# Learned estimates of DFT results

crystal	symmetry	theory	refractive index at 589 nm (E ⊥ c)
CsAlTeS	I-4, #82	ML-r2SCAN+rVV10 shifted to the HSE06 gap	2.24